Machine-learning estimates for possibly hypothetical materials (not simulated directly).

| Compound | Space group | System | Theory | Remark | Result |
|---|---|---|---|---|---|
| a-Te67Si20Ge13 | - | - | an ML model of a learned potential | - | density 4.6 g/cm³ |
| La2MnO4 | I4/mmm | - | ML-PBEsol+U | - | static permittivity 51 |
| a-Si0.53Mg0.39Ti0.08O1.07N0.36 | - | - | ML-HSE06 | a learned potential made the glass | estimated gap with tail states 3.6 eV |
| HfPt3/AlGaN2 (10-10) stack | - | - | ML-r2SCAN with HSE06 band edges | this method failed a lab check | electron barrier 2.0 eV |
| LiIrTl2H6 | P-3m1 | (11-20) face | ML-r2SCAN | - | ionization potential 5.1 eV |
| Ru2B3 on diamond(001) | - | - | ML-r2SCAN with HSE06 band edges | this method failed a lab check | electron barrier 4.7 eV |
| Cs2SmFeSiO6 | P4/mmm | - | ML-r2SCAN+U | - | bulk modulus 78 GPa |
| Cu2HgGeS4 | Pmn21 | Ni on Cu's site | ML-r2SCAN with HSE06 band edges | further charges may be stable | transition level above valence band (+1/0) 0.7 eV |
| Ta9Ti5Al9NiRh9 | C222 | - | ML-r2SCAN | - | plasma frequency 2.0 eV |
| Pd8Al2Sn | Immm | - | ML-r2SCAN | - | plasma frequency 4.9 eV |
| a-Zr0.74Si0.26O1.85N0.1 | - | - | ML-r2SCAN | a learned potential made the glass | static dielectric constant 17 |
| RaIn4Se7 | Pc | - | ML-r2SCAN | without LO-TO splitting | top optical phonon 244 cm⁻¹ |
| MgNi5Ga2 | I4/mmm | - | ML-r2SCAN | - | estimated band gap 0.0 eV |
| a-TeO2-Bi2O3-La2O3-WO3 (molar ratio 44.1:20:17.9:17.9) | - | - | ML-r2SCAN+rVV10 | a learned potential made the glass | density 6.6 g/cm³ |
| SrCa4Te4S | Imm2 | - | ML-r2SCAN+rVV10 | without LO-TO splitting | top optical phonon 242 cm⁻¹ |
| IrIn31Sb32 | C2 | (11-1) face | an ML model of the study of adsorption in HSE06 (starting from r2SCAN+rVV10's structures) | - | adsorption energy of H by HSE06 -0.6 eV |